Ni2In3 on Ge(001); ML-r²SCAN with HSE06 band edges (remark: this method failed a lab check); Schottky barrier to the conduction band: 0.61 eV
Hf3Rh5 on diamond(001); ML-r²SCAN with HSE06 band edges (remark: this method failed a lab check); Schottky barrier to the conduction band: 4.32 eV
Rh on β-Ga2O3(-201); ML-r²SCAN with HSE06 band edges (remark: this method failed a lab check); Schottky barrier to the conduction band: 1.07 eV
InGa on Si(111); ML-r²SCAN with HSE06 band edges (remark: this method failed a lab check); Schottky barrier to the conduction band: 0.76 eV